Neither calculated nor measured, every value below is a machine-learned model's estimate of what the named method would find. Some random noise has been added.

In the surrogate HSE06 description of one P atom in place of a host Ge atom paired with vanadium at an interstitial site at nearest-neighbour distance in germanium (remark: all defects neutral), the defect-defect binding energy is about 0.5 eV.
Here the pair binding strength (energy by which the neutral pair lies below its separate neutral constituents) for a substitutional In atom in the first coordination shell of Mn on the Ge sublattice in germanium is given by surrogate HSE06 as 0.10 eV.
For reference, the surrogate HSE06 defect-pair binding energy (all species neutral, positive for attraction) for α-quartz SiO2 with substitutional Se on the O site sitting right next to the S-on-O substitution is -0.35 eV.
We report the surrogate HSE06 pairwise binding energy for the first-neighbour pair formed by the Hf_i defect and the H_i defect in Cu2O (remark: all defects neutral) as about 1.8 eV.
The predicted impurity-modified work of separation for In(101) on TaN-ended ε-Fe2N-type Ta2N(-12-11) with a sheet density of 3.9e14 O atoms per cm² trapped beneath the film (remark: not checked against measurements), using surrogate r2SCAN, is 1.1 J/m².
In this work, the neutral binding energy (referenced to the two isolated neutral defects, positive if pairing is favoured) for Ni at a site normally held by Si adjacent to substitutional Ca on the Ge site in SiGe at the surrogate HSE06 level is 1.6 eV.
Using surrogate r2SCAN, we find that the segregation energy (negative when the best interface site is more stable than a site inside the semiconductor) for N on a host lattice site sitting between the Hf5Si3 film and the Ge(110) surface (remark: an idealized interface) is about -4.6 eV.
Estimated neutral-pair binding energy (positive when the pair is more stable than its separate neutral parts) for a defect pair in rock-salt MgO with the Ni interstitial next to one Al atom in an interstitial position (surrogate HSE06): 2.4 eV.
Property: defect-pair binding energy; system: the Mo adatom directly beside an adsorbed Li atom in monolayer WS2 (remark: all defects neutral); surrogate HSE06 value: about 0.44 eV.
